Properties predicted by machine learning:

ML-r2SCAN with HSE06 band edges predicts that Tl on Sr's site in Sr2(SO4)H2 in C2/c (in the growth that favours it most) (remark: further charges may be stable) has a formation energy E_f of the defect with charge +1 for a Fermi level at the top of the valence band of -0.34 eV.
ML-r2SCAN+rVV10 with HSE06 band edges predicts that a Hᵢ center in GaSc₃Te₆ in #36 (defect formation energy minimized over growth conditions) (remark: further charges may be stable) has a formation energy E_f of the defect with charge +1 for a Fermi level at the top of the valence band of 1.10 eV.
ML-r2SCAN with HSE06 band edges predicts that a Br_{Te} center in MgTe in #216 (defect formation energy minimized over growth conditions) (remark: further charges may be stable) has a formation energy E_f of the defect with charge +1 for a Fermi level at the top of the valence band of -1.51 eV.
ML-r2SCAN with HSE06 band edges predicts that Zn on Cu's site in LaYCu2O2Se2 in I4/m (in the growth that favours it most) (remark: further charges may be stable) has a formation energy E_f of the defect with charge +1 for a Fermi level at the top of the valence band of 0.34 eV.